Surrogate-model predictions

- α-quartz SiO2, single N atom replacing O directly beside substitutional Y on the Si site: ML-HSE06 association energy for N_O(-1) + Y_Si(-1) → N_O–Y_Si(-2) -1.51 eV
- silicon, complex of an extra, interstitial Cl atom and a H interstitial: ML-HSE06 binding energy (attraction positive) for Cl_i(+1) + H_i(-1) → Cl_i–H_i(0) 1.72 eV
- MgO (Fm-3m), I_O-Cr_i complex: surrogate HSE06 binding energy of the pair in charge state -1 0.81 eV
- SiGe, ordered as zinc blende (the real alloy is random), Sr_Si-F_i complex: surrogate HSE06 binding energy associated with Sr_Si(0) + F_i(+1) → Sr_Si–F_i(+1) 0.95 eV
- zinc-blende BAs, Y on the B site paired with a B vacancy in the +3 charge state: surrogate HSE06 kinetic barrier to long-range diffusion 4.06 eV
- α-Al2O3 (R-3c), Be on Al's site next to Te on O's site: ML-HSE06 (remark: shallow levels aren't counted) position of the 0/-1 level above the VBM 2.87 eV
- ZnTe, interstitial Au atom with charge +1, zinc-blende: ML-estimated HSE06 kinetic barrier to long-range diffusion 0.43 eV
- anatase TiO2 (I41/amd), F on the O site beside As on the Ti site: estimated HSE06 (remark: shallow levels aren't counted) transition level above valence band (+2/0) 3.18 eV
- bulk hexagonal BN, In_B-H_i complex: ML-estimated HSE06 binding energy when E_F lies at the valence band's top 1.03 eV
- Ge (Fd-3m), Sn(i) [+1], diamond-cubic: surrogate HSE06 kinetic barrier to long-range diffusion 1.07 eV
- ZnS (F-43m), +2 state of Pt interstitial, zinc-blende: surrogate r2SCAN migration barrier 0.93 eV
- zinc-blende AlAs (F-43m), one C atom in an interstitial position with the Zr-on-Al substitution as its nearest neighbour: ML-estimated HSE06 association energy for Zr_Al(+1) + C_i(0) → Zr_Al–C_i(+1) 0.61 eV
- zinc-blende GaAs, interstitial F next to a H_i interstitial: ML-estimated HSE06 binding energy (positive if they attract) (Fermi level at mid-gap) 0.95 eV
- monoclinic ZrO2, Sb substituting for Zr and the Sc_Zr substitutional defect side by side: ML-HSE06 defect-pair binding energy for Sb_Zr(+1) + Sc_Zr(-1) → Sb_Zr–Sc_Zr(0) 0.28 eV
- 2H-AlN, nearest-neighbor pair of substitutional Ta on the Al sublattice and B at an Al site: ML-estimated HSE06 binding energy of the +2 complex 0.28 eV
- bulk 2H-WSe2, O_Se-Be_i pair: ML-HSE06 (remark: shallow levels aren't counted) location of ε(+1/0) above the valence band edge 1.14 eV
- monoclinic HfO2, extra, interstitial Hf atom beside Ba at a Hf site: ML-HSE06 neutral complex dissociation energy 7.76 eV
- wurtzite GaN, nearest-neighbour configuration of La on the Ga sublattice and substitutional In on the Ga site: ML-predicted HSE06 pair binding energy (In_Ga(0) + La_Ga(+1) → In_Ga–La_Ga(+1)) -0.01 eV
- Pt, Pt-site P with an adjacent Pt vacancy, fcc: surrogate r2SCAN migration barrier 0.71 eV
- diamond, interstitial F and one O atom in an interstitial position on neighbouring sites: ML-estimated HSE06 association energy for F_i(-1) + O_i(0) → F_i–O_i(-1) 1.19 eV
- HfZrO4 (Pc), single Zn atom replacing Hf in the first coordination shell of an interstitial O atom, an ordered alloy: ML-estimated HSE06 pair binding energy at total charge 0 1.48 eV
- YOF (R-3m), Na in interstitial configuration in charge state +1, rhombohedral: estimated HSE06 kinetic barrier to long-range diffusion 1.86 eV
- beta-Ga2O3 (C2/m), Cd at a Ga site paired with In in place of one Ga atom: ML-HSE06 binding energy (positive if they attract) (Cd_Ga(0) + In_Ga(0) → Cd_Ga–In_Ga(0)) 0.01 eV
- bixbyite In2O3 (Ia-3), interstitial Cl next to interstitial Cu: ML-HSE06 (remark: shallow levels aren't counted) transition level above valence band (+3/+2) 1.04 eV
- 4H-SiC (P63mc), As_Si-Fe_C pair: ML-HSE06 (remark: shallow levels aren't counted) E(0/-1) − E_VBM 2.6 eV
- Y3Al5O12, Ge_i in charge state -2, garnet: estimated r2SCAN energy barrier for diffusion (excluding formation) 0.87 eV
- ZrSiO4 (I41/amd), aluminum atom occupying a silicon site paired with a sodium atom occupying a zirconium site: ML-estimated HSE06 pair binding energy for a Fermi level at the valence band's top 0.42 eV
- bulk 2H-MoS2, vacancy on the Mo site paired with a Cu interstitial: ML-HSE06 (remark: shallow levels aren't counted) -1/-2 ionization level above the VBM 0.93 eV
- tetragonal SrTiO3, substitutional Sc on the Ti sublattice next to Te in place of one O atom: ML-HSE06 (remark: shallow levels aren't counted) depth of the +6/+5 level below the CBM 2.97 eV
- crystalline InGaZnO4, with Ga and Zn ordered in rows, nearest-neighbour pair of the Zr_Zn substitutional defect and Li at a site normally held by Zn: ML-predicted HSE06 binding energy with pair and constituents neutral 3.29 eV
- cuprite Cu2O, mobile interstitial B carrying total charge +3: surrogate r2SCAN rate-limiting migration barrier 0.9 eV
- cubic CeO2, B on Ce's site next to interstitial Be: estimated HSE06 binding energy (positive if they attract) (B_Ce(+1) + Be_i(+2) → B_Ce–Be_i(+3)) 1.09 eV